Machine-learning estimates for materials that may not exist (not calculations)

Calculations on Cu5SnAsP (Imma, orthorhombic) with ML-r2SCAN yield an estimated band gap of 0.0 eV.
Calculations on a-Al21.6Si12Zn5O61.4 with ML-r2SCAN+rVV10 (remark: a learned potential made the glass) yield a Young's modulus of 110 GPa.